None of the values below was calculated or measured; each is a machine-learned estimate of what the named method would yield. Some random noise has been added.

We report the surrogate r²SCAN segregation energy (minimum dopant energy over interface sites minus its energy within the semiconductor) for beryllium on a host lattice site where NbN meets Ge (001) (remark: an idealized interface) as about -0.7 eV.
The short answer is that the surrogate r²SCAN interfacial segregation energy for the Zn_Ge substitutional defect at the boundary between Ge (001) and a film of NiSi (remark: an idealized interface) is about -1.03 eV.
We consider a defect pair of Fe in an interstitial position and a Sb dopant on a Te site (Fe_i–Sb_Te) in cubic CdTe, for which the surrogate HSE E_bind for neutral defects (energy released on pairing) is 1.5 eV.
For a system consisting of an interface between amorphous Nb0.9Ti0.1O2.45 and SiGe (001) containing boron at an interstitial site (remark: an idealized interface; a learned potential made the glass), the surrogate r²SCAN segregation energy (best interface site versus semiconductor bulk, negative values favour pile-up) is about -3.44 eV.
At the surrogate HSE level, the binding energy Eb for neutral defects (positive means attraction) for Pt on Sn's site next to S on O's site in alpha-SnO (P4/nmm) is about 1.43 eV.
Note on Sb on O's site next to interstitial Mn in cubic Sc2O3 (Ia-3): binding energy (positive if they attract) (between neutral defects) with surrogate HSE is about 2.92 eV.
In surrogate r²SCAN, the relaxed work of separation (cost per unit area of detaching the film, with the impurity on the more favourable face) associated with Rh (111) on ThO2 (111) with sulfur at a dose of 1.3e15 cm^-2 trapped beneath the film (remark: not checked against measurements) is 0.1 J m-2.
Property: work of separation (relaxed separated slabs minus the joined interface, per unit area, with the impurity on its preferred side); system: Ni (111) on VN (110) with a sheet density of 1.2e15 fluorine atoms per cm² between them (remark: not checked against measurements); surrogate r²SCAN value: 0.0 J m-2.
The surrogate r²SCAN functional places the interfacial dopant segregation energy for interstitial platinum at the junction of Pt2Si and Si (111) (remark: an idealized interface) at -1.7 eV.
As for a defect pair of a boron interstitial defect and a silver interstitial defect (B_{i}–Ag_{i}) in zinc blende Si0.5Ge0.5 (long-range-ordered alloy), the pairing energy for neutral pair from neutral constituents (energy released on pairing) with surrogate HSE comes out at 1.40 eV.
The value we adopt for the surrogate r²SCAN+rVV10 relaxed work of separation (impurity left on the energetically preferred surface) of the TiN (001)/Ti-terminated Ti2AlC (0001) junction incorporating sulfur at 12.4 atoms per nm² (remark: this method has passed no lab check, and failed one on pairs that react) is 1.4 J m-2.
Here the relaxed work of separation for a film of In (101) on Ti-terminated Ti5Si3 (0001) with an amount of titanium equivalent to 0.62 ML at the interface (remark: not checked against measurements) is given by surrogate r²SCAN as 2.7 J m-2.
Surrogate HSE puts the complex binding energy (isolated defects minus complex) for neutral defects for the antimony-vacancy pair (Sb_N–V_O) in sinoite (Si₂N₂O) at 0.47 eV.
For a system consisting of interstitial ruthenium where amorphous AlO1.29N0.14 meets Si (001) (remark: an idealized interface; a learned potential made the glass), the surrogate r²SCAN interfacial segregation energy is 0.40 eV.
The binding energy Eb for neutral pair from neutral constituents (energy cost of separating the pair) that surrogate HSE assigns to the (Nb_Cu + Si_Cu) complex in Cu₂O (Pn-3m) is 2.41 eV.
For a system consisting of selenium occupying one Si site at the boundary between SiGe (001) and a film of NiSi (MnP type) (remark: an idealized interface), the surrogate r²SCAN best-site segregation energy is -2.4 eV.
